Surrogate-model predictions

At the estimated r²SCAN+rVV10 level, MoC(10−11) covered by Ti(0001) (remark: this method has passed no lab check, and failed one on pairs that react) shows a work of separation of 4.94 J/m².

At the estimated r²SCAN+rVV10 level, PdCoO2(01-12) on top of LaYO3(100) (remark: this method failed a lab check: work of separation) shows a work of separation of 1.74 J/m².

According to estimated r²SCAN+rVV10, I41/amd CaCrO4(101) on R-3m CuGaO2(01-12) has a work of separation of 0.89 J/m².

According to estimated r²SCAN+rVV10, Ni2Si(100) on top of GeSe(100) (remark: this method failed a lab check: work of separation) has a work of separation of 1.8 J/m².

At the estimated r²SCAN+rVV10 level, ErMg(100) on top of HfSe3(101) (remark: this method failed a lab check: work of separation) shows a work of separation of 3.59 J/m².

According to estimated r²SCAN+rVV10, CoSn2(101) on top of hexagonal C(0001) has a work of separation of 0.3 J/m².

At the estimated r²SCAN+rVV10 level, PtTe2(0001) on top of Ni3Si(111) shows a work of separation of 1.62 J/m².

According to estimated r²SCAN+rVV10, CaMgC2O6(10-14) on top of Li3Sb(111) has a work of separation of 0.85 J/m².

At the estimated r²SCAN+rVV10 level, Li3PO4(110) covered by Cd(0001) (remark: this method failed a lab check: a work of adhesion's change between two substrates) shows a work of separation of 0.36 J/m².

At the estimated r²SCAN+rVV10 level, SrF2(110) on top of CaSe(100) shows a work of separation of 0.48 J/m².

According to estimated r²SCAN+rVV10, Fm-3m HfC(100) on P213 RhSi(110) has a work of separation of 2.74 J/m².

At the estimated r²SCAN+rVV10 level, Fm-3m YH2(111) on P-3m1 CaMg2As2(0001) (remark: this method failed a lab check: work of separation) shows a work of separation of 0.86 J/m².